Values estimated by a neural network for possibly hypothetical materials

Task: estimate the ML-r2SCAN+rVV10 result for a (11$\bar{2}$0) slab of In$_4$MgAs$_4$Se (space group R3m).
Answer: surface energy per unit area 0.7 J/m2

Task: estimate the ML-DFT (r2SCAN) result for a single Ca ↔ Sr site swap in PtBiCa$_2$Sr (space group P4/mmm) (charge: 0).
Answer: formation energy of a close antisite pair 0.2 eV

Q: What does ML-r2SCAN+rVV10 with HSE06 band edges give for tetragonal La$_2$O$_2$Te (103) contacted by orthorhombic Hf$_3$AlN (001), lattice match 3 (remark: this method failed a lab check)?
A: The electron barrier height is 0.7 eV.

Task: estimate the ML-DFT (r2SCAN) result for Nb$_{48}$Si$_{15}$As (space group P1).
Answer: formation energy from the elements -0.5 eV per atom

Task: estimate the ML-DFT (r2SCAN) result for amorphous B$_{16}$Cu$_{13}$Fe$_{64}$Zn$_7$ (remark: a learned potential made the glass; the modulus is about 15% above a fully relaxed glass's).
Answer: tensile modulus 144 GPa

Q: What does ML-DFT (r2SCAN) give for K14Li8Cd9Si22 (space group P21)?
A: The conduction-band effective mass is 1.0 m_e.

Task: estimate the ML model of the study of a defect (r2SCAN, against HSE06's band edges) result for the Zn$_{\mathrm{Ga}}$ defect in GaCuSeS (space group I2$_1$2$_1$2$_1$) (remark: further charges may be stable).
Answer: defect formation energy (DFE) with E$_F$ at the center of the band gap, under defect-favoring growth conditions -0.1 eV

Task: estimate the ML-r2SCAN with HSE06 band edges result for the Cu$_{\mathrm{Be}}$ defect in BeLiP (space group P4/nmm) (remark: further charges may be stable).
Answer: (0/-) thermodynamic transition level above the valence band edge 0.2 eV